Neural-network predictions for real and hypothetical materials

At the ML-r2SCAN+rVV10 level, Al0.82B0.18O1.265N0.156 glass (remark: a learned potential made the glass) shows a density of 3.0 g/cm³.
According to ML-r2SCAN+rVV10, amorphous B36Al34Ge17Cu13 oxide (remark: a learned potential made the glass) has a density of 3.1 g/cm³.
At the ML-r2SCAN+rVV10 level, Sb24Te38Sn38 glass (remark: a learned potential made the glass) shows a density of 6.1 g/cm³.
According to ML-r2SCAN+rVV10, Y5Te71Se24 glass (remark: a learned potential made the glass) has a density of 5.5 g/cm³.
According to ML-r2SCAN+rVV10, 86SnO2–7SiO2–7MgO glass (mol%) (remark: a learned potential made the glass) has a density of 6.1 g/cm³.
According to ML-r2SCAN+rVV10, amorphous La55Si24Hf15Al6 oxide (remark: a learned potential made the glass) has a density of 5.8 g/cm³.
According to ML-r2SCAN+rVV10, S20As30Te38Se12 glass (remark: a learned potential made the glass) has a density of 4.7 g/cm³.
According to ML-r2SCAN, non-crystalline Ni36Fe31Ta11P22 (remark: a learned potential made the glass) has a density of 9.0 g/cm³.
At the ML-r2SCAN+rVV10 level, amorphous Al14Ge5Sb10Te71 (remark: a learned potential made the glass) shows a density of 5.4 g/cm³.
According to ML-r2SCAN, non-crystalline Fe32Ni60P8 (remark: a learned potential made the glass) has a density of 8.2 g/cm³.
At the ML-r2SCAN+rVV10 level, amorphous Ge25Sb7P48Te20 (remark: a learned potential made the glass) shows a density of 4.4 g/cm³.
According to ML-r2SCAN+rVV10, Hf0.42Si0.36Al0.22O1.672N0.145 glass (remark: a learned potential made the glass) has a density of 5.7 g/cm³.
According to ML-r2SCAN+rVV10, amorphous Sb17Ag21Te62 (remark: a learned potential made the glass) has a density of 6.6 g/cm³.
According to ML-r2SCAN, non-crystalline Hf58Ta29B13 (remark: a learned potential made the glass) has a density of 13.9 g/cm³.
According to ML-r2SCAN+rVV10, Sb31Ge19Se50 glass (remark: a learned potential made the glass) has a density of 5.1 g/cm³.
According to ML-r2SCAN, amorphous Co67B28Ge5 (remark: a learned potential made the glass) has a density of 8.1 g/cm³.
At the ML-r2SCAN+rVV10 level, amorphous Zn66Ga20Sn14 oxide (remark: a learned potential made the glass) shows a density of 5.7 g/cm³.
At the ML-r2SCAN+rVV10 level, B0.47Mg0.32Ti0.21O0.663N0.521 glass (remark: a learned potential made the glass) shows a density of 2.8 g/cm³.
According to ML-r2SCAN+rVV10, 66ZrO2–22SrO–12HfO2 glass (mol%) (remark: a learned potential made the glass) has a density of 5.6 g/cm³.
At the ML-r2SCAN+rVV10 level, amorphous Sb14As4Ge5Te77 (remark: a learned potential made the glass) shows a density of 5.7 g/cm³.
At the ML-r2SCAN+rVV10 level, Ge25Te41S34 glass (remark: a learned potential made the glass) shows a density of 4.3 g/cm³.
According to ML-r2SCAN+rVV10, SiO0.979N0.68 glass (remark: a learned potential made the glass) has a density of 2.6 g/cm³.
At the ML-r2SCAN level, non-crystalline Mo68Ge27Si5 (remark: a learned potential made the glass) shows a density of 9.0 g/cm³.
According to ML-r2SCAN+rVV10, P9Sb6Se85 glass (remark: a learned potential made the glass) has a density of 4.2 g/cm³.